Rough figures, taken from calculations and perturbed at random.

Q: What is the approximate r2SCAN+rVV10 with HSE06 band edges valence band lineup (InOBr measured from BiOCl) for monolayer bismuth oxychloride stacked on monolayer indium oxybromide (remark: this method failed a lab check: barrier for holes)? A: 0.12 eV.
For YOI on Mo0.25W0.75Se2 (remark: this method failed a lab check: barrier for holes), the approximate r2SCAN+rVV10 with HSE06 band edges valence band lineup (Mo$_{0.25}$W$_{0.75}$Se$_{2}$ measured from YOI) is about 1.25 eV.
Evaluating the valence band lineup (WSSe measured from LaOBr) for monolayer lanthanum oxybromide stacked on monolayer WSSe (remark: this method failed a lab check: barrier for holes) with approximate r2SCAN+rVV10 with HSE06 band edges gives 3.12 eV.
The approximate r2SCAN+rVV10 with HSE06 band edges data give the valence band lineup (MoO$_{3}$ measured from HfS$_{2}$) for HfS2 on MoO3 (remark: unreliable, as it has next to no gap; this method failed a lab check: barrier for holes) as -2.31 eV.
For the valence band lineup (MoTe$_{2}$ measured from MoTeS) for monolayer MoTeS stacked on monolayer molybdenum ditelluride (remark: this method failed a lab check: barrier for holes), the approximate r2SCAN+rVV10 with HSE06 band edges value is 1.33 eV.
Estimated valence band lineup (MoS$_{2}$ measured from HfNBr) for monolayer hafnium nitride bromide stacked on monolayer molybdenum disulfide (remark: this method failed a lab check: barrier for holes) (approximate r2SCAN+rVV10 with HSE06 band edges): about 0.18 eV.
Property: valence band lineup (MoS$_{2}$ measured from MoSe$_{2}$); system: MoSe2 on MoS2 (remark: this method failed a lab check: barrier for holes); approximate r2SCAN+rVV10 with HSE06 band edges value: -0.90 eV.
Applied to monolayer hafnium nitride iodide stacked on monolayer gallium(II) sulfide (remark: this method failed a lab check: barrier for holes), approximate r2SCAN+rVV10 with HSE06 band edges gives the valence band lineup (GaS measured from HfNI) as -1.09 eV.
Modelling MoTeS on HfSe2 (remark: this method failed a lab check: barrier for holes) with approximate r2SCAN+rVV10 with HSE06 band edges, one finds that the valence band lineup (HfSe$_{2}$ measured from MoTeS) is 0.4 eV.
Note on monolayer tungsten disulfide stacked on monolayer tin diselenide (remark: this method failed a lab check: barrier for holes): valence band lineup (SnSe$_{2}$ measured from WS$_{2}$) with approximate r2SCAN+rVV10 with HSE06 band edges is -0.19 eV.
The approximate r2SCAN+rVV10 with HSE06 band edges functional places the valence band lineup (In$_{2}$Se$_{3}$-tet measured from YOI) for monolayer yttrium oxyiodide stacked on monolayer In2Se3-tet (remark: this method failed a lab check: barrier for holes) at about 1.2 eV.
Approximate r2SCAN+rVV10 with HSE06 band edges predicts the valence band lineup (GeSe measured from Bi$_{2}$Se$_{3}$) for monolayer bismuth selenide stacked on monolayer germanium selenide (remark: unreliable, as it has next to no gap; this method failed a lab check: barrier for holes) to be 1.4 eV.
When SnSe on BiTeI (remark: unreliable, as it has next to no gap; this method failed a lab check: barrier for holes) is treated with approximate r2SCAN+rVV10 with HSE06 band edges, the valence band lineup (BiTeI measured from SnSe) is about -1.67 eV.
Using approximate r2SCAN+rVV10 with HSE06 band edges, we find that the valence band lineup (HfS$_{3}$ measured from ZrNBr) for ZrNBr on HfS3 (remark: this method failed a lab check: barrier for holes) is about 0.96 eV.
Within approximate r2SCAN+rVV10 with HSE06 band edges, the valence band lineup (MoSeTe measured from PtS$_{2}$) for monolayer platinum disulfide stacked on monolayer MoSeTe (remark: this method failed a lab check: barrier for holes) comes to about 1.53 eV.
[approximate r2SCAN+rVV10 with HSE06 band edges] The valence band lineup (phosphorene measured from WSeS) for monolayer tungsten sulfoselenide stacked on monolayer phosphorene (remark: this method failed a lab check: barrier for holes) is 0.23 eV.
Note on monolayer palladium disulfide stacked on monolayer MoTeSe (remark: this method failed a lab check: barrier for holes): valence band lineup (MoTeSe measured from PdS$_{2}$) with approximate r2SCAN+rVV10 with HSE06 band edges is 0.5 eV.
